crystal & space group & functional & ionization potential [eV] \\
\hline
(100) tetragonal BiOS₂Y surface & P4/nmm, No. 129 & ML-r2SCAN+rVV10 & 4.93 \\